* TaVMo14 intermetallic (space group Cmmm): ML-r2SCAN meta-GGA G 123 GPa
* Al0.1875In0.8125As–Al0.625Ga0.375As0.125Sb0.875 heterointerface (substrate: AlSb(001)): ML-HSE06+SOC (remark: this method failed a lab check) conduction band step from In0.8125Al0.1875As to Al0.625Ga0.375As0.125Sb0.875 1.09 eV